Machine-learning estimates, not calculations

[ML-estimated r2SCAN+rVV10] Mo₂N(101)–Cd(0001) interface (remark: this method has passed no lab check, and failed one on pairs that react): work of separation (WoS) = 1.77 J m-2
[ML-estimated r2SCAN+rVV10] HoRh(110)/Mo₅Si₃(100) junction: work of interfacial separation = 3.47 J m-2
[ML-estimated r2SCAN+rVV10] TiPtGe(100)/PbBrF(001) junction: work of interfacial separation = 0.96 J m-2
[ML-estimated r2SCAN+rVV10] TaRu(110)/BaNb₄O₆(001) junction: work of interfacial separation = 2.39 J m-2